Source of all values: a machine-learned model estimating the named method's output, not calculations or measurements. Some random noise has been added.

In the ML-predicted r²SCAN description of a layer of RuAl(110) on a substrate of SrHfO3(001) with 2.1 S atoms per square nanometre sandwiched between them (remark: not checked against measurements), the relaxed separation work is about 0.71 J/m2.
For Sb replacing O adjacent to vanadium at an interstitial site in rutile TiO₂, the binding energy (positive if they attract) (between neutral defects) expected from ML-predicted HSE06 is about 0.12 eV.
For the (Ru_i–Te_O) defect complex in HfO2 (hafnium dioxide) (Pca2_1, orthorhombic), we find the ML-predicted HSE06 E_bind (neutral defects, isolated defects minus complex) to be about 0.10 eV.
For a system consisting of B on a host lattice site where ZrSi (FeB type) meets Ge(001) (remark: an idealized interface), the ML-predicted r²SCAN dopant segregation energy (positive if the dopant prefers the semiconductor interior to every interface site) is -0.79 eV.
We report the ML-predicted r²SCAN best-site segregation energy for an interface between Nb2O5 and Si(001) containing an interstitial Li atom (remark: an idealized interface; a learned potential made the glass) as about -1.55 eV.
For the capture energy (drop in energy on adding one neutral interstitial to the neutral cluster) for the N4V cluster in germanium after capturing a single Ni interstitial, the ML-predicted HSE06 value is 1.0 eV.
The entry for the Mn_Si–Tiᵢ complex in diamond cubic Si records the ML-predicted HSE06 pairing energy for neutral defects (energy cost of separating the pair) as 2.28 eV.
If ML-predicted HSE06 is used for the Hf_i defect attached to a vacancy with three N on neighbouring lattice sites in diamond cubic Si (Fd-3m, no. 227), the resulting neutral-interstitial binding energy is 2.5 eV.
Method: ML-predicted HSE06; property: pair binding energy for neutral defects (> 0 is attractive); structure: the manganese-titanium pair (Mn_i–Ti_Y) in cubic yttrium oxide; value: 1.1 eV.
